Estimates, from a fitted model

For each compound: ML-estimated linear expansion coefficient [10⁻⁶ K⁻¹]; ML-estimated thermal conductivity [W/(m K)]
Ni₂V₃ = 11.4, 12
BFSe = 21.4, 4.9
Ca₄EuFe₃O₁₀ = 9.5, 4.1
Ge₃Pr₄Te₁₂ = 14.4, 0.69
AlCl₆LiSr = 26.3, 1.1
Cu₀.₉₉Co₀.₀₁ = 16.8, 330
Ta₀.₉Ti₀.₁B₁.₉₉ = 6.6, 63
Au₈Nb₇PtSn₂ = 10.6, 10
Zn₀.₆₂Co₀.₃₈O (Fm3̄m, No. 225) = 12.9, 5.4
TiW2O8 (P213) = -8.4, 3.7
PrBO3 = 13.5, 2.7
CGe₂MgNd₂Zr = 10.8, 3.1
Ho0.95Gd0.05SnGe = 14.2, 16
Al1.036Ni0.861Cu0.055Pt0.046 = 13.2, 47
BFeN₃ = 9.0, 14
AlBeNTi₃ = 8.9, 15
Cr₂S₆W = 9.0, 20
K₀.₉₈Na₀.₀₂AlSiS₄ = 19.5, 1.5
K₄O₆ = 34.8, 1.7
AlFe₂Mo = 10.0, 19
CsFeGeO4 = 11.3, 2.6
GaH3 = 27.1, 6.0
CdLa₂O₆Pd = 10.5, 2.4
Ni₀.₉₇Co₀.₀₃H₂O₂ (P3̄m1, No. 164) = 16.0, 6.8